Machine-learning estimates, not calculations

1. HfO2 (Pca21), Ti occupying one Hf site in the first coordination shell of Cu occupying one Hf site: ML-predicted HSE06 (remark: shallow levels aren't counted) 0/-1 thermodynamic level below the CBM 5.1 eV
2. α-Al2O3, lithium replacing an aluminum atom paired with a S_O substitution: ML-HSE06 (remark: shallow levels aren't counted) E(+4/+3) − E_VBM 1.18 eV